Machine-learning estimates, not calculations

orthorhombic Si2N2O (disilicon dinitride oxide) [Cmc21, No. 36], defect pair of a N-site vacancy and an Y atom occupying a Si lattice site (VN–YSi)
functional: surrogate DFT-HSE06
binding energy of the complex for neutral pair from neutral constituents (energy cost of separating the pair): 4.58 eV